# Properties predicted by machine learning for possibly hypothetical materials (not first-principles results)

ML-DFT-HSE06 gives Ba2CaB6O12 (R-3) a predicted minimum vertical gap between the valence and conduction bands of 7.0 eV.
ML-r2SCANh gives CaYFeMo2PO10 (P21) a predicted minimum vertical gap between the valence and conduction bands of 1.8 eV.
ML-DFT-HSE06 gives K2O (P31c, trigonal) a predicted minimum vertical gap between the valence and conduction bands of 3.2 eV.
ML-r2SCAN+U gives Sn2ZnMg2Se2O13 (P21, monoclinic) a predicted minimum vertical gap between the valence and conduction bands of 2.1 eV.
ML-DFT-HSE06 predicts that ScLa3Te6 (Cmc21, orthorhombic) has a predicted minimum vertical gap between the valence and conduction bands of 1.8 eV.
ML-DFT-HSE06 gives W2ULi2O10 (P-1, triclinic) a predicted minimum vertical gap between the valence and conduction bands of 4.2 eV.
ML-DFT-HSE06 gives GeAs4Te7 (P-3m1) a predicted minimum vertical gap between the valence and conduction bands of 0.5 eV.
ML-DFT-HSE06 predicts that MoV2MgF16 (Imma, orthorhombic) has a predicted minimum vertical gap between the valence and conduction bands of 3.0 eV.
ML-r2SCAN+U predicts that Mg3Ni3P4O16 (C2221, orthorhombic) has a predicted minimum vertical gap between the valence and conduction bands of 4.1 eV.
ML-r2SCAN+rVV10 predicts that CaLi2Te2 (R-3m, rhombohedral) has a predicted minimum vertical gap between the valence and conduction bands of 3.3 eV.
ML-DFT-HSE06 gives TaNiSiO4N (C2/c, monoclinic) a predicted minimum vertical gap between the valence and conduction bands of 4.0 eV.
ML-DFT-r2SCAN predicts that Ca2AlHfGe2O9F (P-1) has a predicted minimum vertical gap between the valence and conduction bands of 4.9 eV.
ML-r2SCAN+U predicts that Mo2VCrO8 (C2/m, monoclinic) has a predicted minimum vertical gap between the valence and conduction bands of 0.7 eV.
ML-r2SCAN+U predicts that Tl2Zn(H2P2O7)2·2H2O (P-1, triclinic) has a predicted minimum vertical gap between the valence and conduction bands of 5.3 eV.
ML-DFT-r2SCAN predicts that TiRaGeSi2O9 (Ama2, orthorhombic) has a predicted minimum vertical gap between the valence and conduction bands of 3.8 eV.
ML-DFT-HSE06 gives Ca6YAlB6O18 (R-3, rhombohedral) a predicted minimum vertical gap between the valence and conduction bands of 7.1 eV.